Estimates from a network trained on simulations for known or invented materials (not first-principles results):

## Mg1 O3 Pt1 (space group Cmcm), O vacancy diffusion, ion charge: -2, path: the easiest
ML-HSE06 on a learned potential's paths results
migration energy: 1.35 eV